Estimates, from a fitted model

For each compound: ML-estimated polycrystalline bulk modulus [gigapascals]; ML-estimated thermal conductivity [W/(m K)]
Zr0.94Hf0.06, 93 18.0
FeCoO2, 164 7.6
MgAs2O6, 146 12.4
Ca(ONa)2, 72 9.0
TiWO4, 220 3.93
Rb3Ca2Cl7O16, 22.7 1.16
Ba3N0.833Br0.147O0.05, 13.6 1.64
Er2Ge4N6C, 120 4.78
Lu2ZnS4 (Fd-3m), 78 3.04
Hf0.03Ti0.97As (Fm-3m), 117 11.4
europium(II) sulfate (EuSO4), 76 4.22
ErSeBr, 26.2 2.49
titanium gallium tin carbide (Ti6GaSnC4), 166 27.1
EuSCl (P4/nmm, No. 129), 58 2.00
Al2Si0.935O4.408F1.25H0.75, 135 6.3
iron bismuth sulfide (Fe0.9Bi4.1S7), 39.2 0.98
ScNO4, 75 4.56
titanium nickel indium nitride (TiNiInN), 154 16.0
K2SeI6, 14.0 0.497
CaH2SO5, 47.3 1.90
Fe8Hf3V, 180 12.3
K1.7Na0.3MgC2O6 (R-3m), 56 2.20
Y4Ge3O12, 125 5.1
CeFAl, 71 5.6